Estimates, from a fitted model

# ML-estimated bulk modulus [GPa]; ML-estimated melting temperature [kelvins]; ML-estimated average volume per atom [Å³/atom]
Fe4C: 170 1400 10.17
Cs<sub>6</sub>CdO<sub>4</sub>: 24.3 860 28.1
Hf<sub>2</sub>VO: 179 2200 15.07
LiInAs4Pb8O16: 38.0 1000 17.10
Rb<sub>2</sub>OsSe<sub>4</sub>: 15.6 870 31.6
Ba<sub>2</sub>CsO<sub>15</sub>: 25.2 650 17.20
thulium tantalate: 169 2200 12.04
CsFe<sub>4</sub>Se<sub>3</sub>: 34.1 1300 21.6
K<sub>4</sub>BaCO<sub>5</sub>: 36.8 1100 18.25
Pb<sub>0.33</sub>Bi<sub>0.67</sub>: 40.9 530 32.1
Te<sub>2</sub>O<sub>3</sub>: 47.9 970 15.65
CuCCl2O10: 18.9 440 13.47
Y<sub>0.99</sub>La<sub>0.01</sub>As<sub>0.994</sub>P<sub>0.006</sub>O<sub>4</sub>: 142 1900 13.01
PrCo4Ge12: 113 1200 16.28
H2CoO3: 35.5 550 8.99
CaCl<sub>2</sub>O<sub>6</sub>: 24.6 600 14.90
AgS4In: 48.1 910 21.8
Na<sub>2</sub>Ni(CO<sub>3</sub>)<sub>2</sub>: 67 1100 10.64
SbI<sub>0.8</sub>P<sub>0.2</sub>O<sub>4</sub>: 48.8 980 15.53
Lu<sub>2</sub>Zr: 57 1700 27.2
Ga<sub>7</sub>BiO<sub>12</sub>: 162 1600 11.25
SrNa4SO6: 51 1300 13.50
Zn<sub>3</sub>Fe<sub>2</sub>Si<sub>6</sub>O<sub>18</sub>: 131 1500 11.18
Mn1.06In1.94O4: 163 2000 12.89